Surrogate-model predictions

When a C–F defect pair (C_Zr–F_i) in monoclinic ZrO2 [No. 14] is calculated with ML-predicted HSE06, the complex binding energy for neutral defects (positive means attraction) is 1.1 eV.